Crystal, Theory, Interface energy [J/m²]
Hf3Si2 contact to In2AsP(110), ML-r2SCAN, 0.5
V contact to CdSe(10-10), ML-r2SCAN, 0.2
TaN contact to β-Ga2O3(100), ML-r2SCAN, -2.5
Sn contact to InAlP2(110), ML-r2SCAN, 0.5
VGe2 contact to CdZnTe2(110), ML-r2SCAN, 1.1
FeB4 contact to CdSe(0001), ML-r2SCAN, 1.8
Ti2Pd3 on diamond(001), ML-r2SCAN, 3.3
WSi2 contact to AlGaAs2(001), ML-r2SCAN, 2.1
"OsB2 contact to Si(100), with As segregated at the interface", ML-r2SCAN, 1.3
PdGe on CdS(0001), ML-r2SCAN, 0.9
Zn on GaN(10-10), ML-r2SCAN, 1.2
Be on 3C-SiC(110), ML-r2SCAN, 2.5
α-FeSi2 contact to CdS(10-10), ML-r2SCAN, 1.7
Sc2Pt contact to ZnO(10-10), ML-r2SCAN, -4.7
TiGe2 on InGaP2(001), ML-r2SCAN, 0.7
HfC contact to InGaP2(110), ML-r2SCAN, 0.6